Estimates, from a fitted model

We study Zr2SiN [P63/mmc], whose ML-estimated Young modulus is 330 GPa. We study Hf0.74Nb0.26B2, whose ML-estimated Young modulus is 513 GPa. We study Fe0.77Cu0.23, whose ML-estimated characteristic Debye temperature is 387 K. We study Si2Tl2O7, whose ML-estimated coefficient of linear thermal expansion is 6.6 10⁻⁶ K⁻¹. We study MnTi2(ON)2, whose ML-estimated bandgap is 1.1 electron volts. We study Rb2Na9Li2Ag3Se8, whose ML-estimated thermal conductivity is 1.05 W/(m K). We study Ta0.2Ti1.8SnC [P63/mmc], whose ML-estimated H_V is 402 HV. We study Sn2As2S6, whose ML-estimated enthalpy of formation is -0.52 eV/atom.